Estimated by a model fitted to DFT

According to ML-predicted r²SCAN+rVV10, La(001)/Li3PO4(010) (remark: this method failed a lab check: a work of adhesion's change between two substrates) has an ideal work of separation of 0.6 J/m2.
According to ML-predicted r²SCAN+rVV10, Sr3V2O8(0001) on top of SnS2(0001) has an ideal work of separation of 0.3 J/m2.
At the ML-predicted r²SCAN+rVV10 level, P-3m1 SiTe2(10-10) on P63/mmc ZrNi3(10-10) shows an ideal work of separation of 2.71 J/m2.
According to ML-predicted r²SCAN+rVV10, Pm-3m MgAg(100) on Pnma Ni2Si(100) has an ideal work of separation of 3.01 J/m2.